Provenance: each value below was estimated by a machine-learned model emulating the named method, and none was calculated or measured. Some random noise has been added.

Modelling the nearest-neighbour pair of the W interstitial and a single Al interstitial in silicon with ML-predicted HSE06, one finds that the neutral binding energy (referenced to the two isolated neutral defects, positive if pairing is favoured) is 1.0 eV.
If ML-predicted HSE06 is used for In at a site normally held by Zn with Na at an interstitial site as its nearest neighbour in ZnSe, the resulting defect-pair binding energy (all species neutral, positive for attraction) is 0.4 eV.
Next is Pb(111) in contact with Hf-ended HfB2(0001) (aluminium diboride structure) across an interface containing B at 9.2 atoms per nm² (remark: this method has passed no lab check, and failed one on pairs that react), where ML-predicted r2SCAN+rVV10 puts the work of adhesion (energy per area to part the interface into relaxed surfaces, leaving the impurity where the energy is lower) at about 2.3 J/m².
Modelling one vanadium atom in an interstitial position added to a cluster of two S substituted next to a vacancy in Ge with ML-predicted HSE06, one finds that the interstitial trapping energy (energy before capture minus energy after, neutral charge states throughout) is 2.65 eV.
